Ca2Fe2O5 [Pnma], neutral Fe vacancy, Fe-rich by ML-r²SCAN+U → formation energy 5.7 eV
Cu2MgSiSe4 [Pmn21] by ML-r2SCAN meta-GGA → static dielectric constant 9
KTaO3/AgNbO3 heterostructure grown on PbSnO3(001) by an ML model of a dielectric-dependent hybrid+SOC (remark: this method failed a lab check) → electron barrier from the first layer into the second -0.6 eV
TaS2(0001) on a CaI2(0001) substrate by ML-r²SCAN+rVV10 with HSE06 band edges (remark: this method failed a lab check) → electron barrier 3.5 eV
Si0.25Ge0.65625Sn0.09375/SiGe (81.25% Ge) heterostructure grown on Si0.5Ge0.5(001) by ML-HSE06+SOC (remark: this method failed a lab check) → hole barrier from the first layer into the second 0.2 eV
AuPbTe [C2/m], (100) face by ML-RPBE → adsorption energy of H by RPBE 0.6 eV
YAg3Si2O7 [P63/m] by ML-r2SCAN meta-GGA → predicted band gap 1.8 eV
Fe(110) in contact with Sn-terminated CaSnO3(010) (orthorhombic perovskite type) by ML-r²SCAN+rVV10 (remark: this method failed a lab check) → work of separation 2.6 J/m²
K/GaN(000-1) metal-semiconductor junction by ML-r²SCAN with HSE06 band edges (remark: this method failed a lab check) → electron barrier 2.7 eV
amorphous 94.7SiO2·3.7Y2O3·1.6La2O3 by an ML model of a learned potential → density 2.5 g/cm³
BaGeIrO6 [C2/c] by ML-r²SCAN0 → static dielectric constant 13
a-(ZrO2)0.67(HfO2)0.33 by ML-r²SCAN+rVV10 (remark: a learned potential made the glass) → Young's modulus 143 GPa
Sc8IrGa2 [C2/m] by ML-r²SCAN, quasi-harmonic to first order → mean linear thermal expansion at 300 K by r2SCAN 11 10⁻⁶/K
NiBAu2O6 [P21/c] by ML-DD-r²SCANH with spin-orbit coupling → predicted band gap 1.3 eV
Na4Ge2Si3O12 [R-3c], (10-11) face, from the bulk band edges by ML-HSE06 hybrid DFT → ionization potential 7.6 eV
a-Si0.55La0.45O1.247N0.352 by ML-r2SCAN meta-GGA (remark: a learned potential made the glass) → predicted gap with tail states 3.4 eV